Ti2N (110) covered by Rh (001); ML-r²SCAN+rVV10 (remark: this method failed a lab check); equilibrium contact angle: 52 deg
Zr-ended ZrB2 (0001) covered by Sn (100); ML-r²SCAN+rVV10 (remark: this method failed a lab check); equilibrium contact angle: 0 deg
Ru(0001) on WSi2(101) (molybdenum disilicide structure); ML-r²SCAN+rVV10 (remark: this method failed a lab check); equilibrium contact angle: 65 deg
Al3Sc(111) on La-ended La2SiO5(010) (X1 oxyorthosilicate structure); ML-r²SCAN+rVV10 (remark: this method failed a lab check); equilibrium contact angle: 108 deg